Formula & Space group & Functional & Remark & Result \\
\hline
Zr$_3$AsS$_8$ & #164 & ML-r²SCAN+D4 & - & shear modulus G 18 GPa \\
melt-quenched amorphous In$_{0.48}$Sn$_{0.47}$Zn$_{0.05}$O$_{1.71}$ & - & ML-r²SCAN+rVV10 & a learned potential made the glass & formation energy E$_f$ -1.8 eV atom⁻¹ \\